Estimates from a network trained on simulations for real and hypothetical materials (not calculations):

When β-Li3Sb (110) on hexagonal ZnO (10-10) is calculated with ML-r2SCAN+rVV10 (remark: this method failed a lab check), the interfacial work of separation is 1.4 J/m2.
We ran ML-r2SCAN+rVV10 on cubic K2SiF6 (110) on cubic TiCoSb (100) (remark: this method failed a lab check) and found that its interfacial work of separation is 0.5 J/m2.
When ε-Cu15Si4 (110) on hexagonal Hf (0001) is calculated with ML-r2SCAN+rVV10 (remark: this method failed a lab check), the interfacial work of separation is 3.8 J/m2.
We ran ML-r2SCAN+rVV10 on P-3m1 Ta2C(0001) on Immm Nb3B4(101), fit 4 (remark: this method failed a lab check) and found that its interfacial work of separation is 5.2 J/m2.
We ran ML-r2SCAN+rVV10 on I4/mmm SnF4(001) on I41/a SrAu2O4(110) (remark: this method failed a lab check) and found that its interfacial work of separation is 0.9 J/m2.
When hexagonal LaZn5 (10-10) on cubic SrTiO3 (110) is calculated with ML-r2SCAN+rVV10 (remark: this method failed a lab check), the interfacial work of separation is 1.7 J/m2.
We ran ML-r2SCAN+rVV10 on bct In (101) on rhombohedral CuInO2 (01-12) (remark: this method failed a lab check) and found that its interfacial work of separation is 0.9 J/m2.
We ran ML-r2SCAN+rVV10 on cubic SrPd2 (110) on monoclinic Sr2Ru3O10 (100) (remark: this method failed a lab check) and found that its interfacial work of separation is 3.0 J/m2.
We ran ML-r2SCAN+rVV10 on Pn-3m Cu2O(110) on I41/amd ThSiO4(110) (remark: this method failed a lab check) and found that its interfacial work of separation is 1.2 J/m2.
We ran ML-r2SCAN+rVV10 on tetragonal Si3Ge (210) [diamond structure (310)] on α-V3S (110) (remark: this method failed a lab check) and found that its interfacial work of separation is 2.6 J/m2.
When cubic Co2MnSi (110) on tetragonal CuGaTe2 (110) is calculated with ML-r2SCAN+rVV10 (remark: this method failed a lab check), the interfacial work of separation is 1.8 J/m2.
When Fd-3m HfW2(111) on P63/mmc Re(0001) is calculated with ML-r2SCAN+rVV10 (remark: this method failed a lab check), the interfacial work of separation is 6.2 J/m2.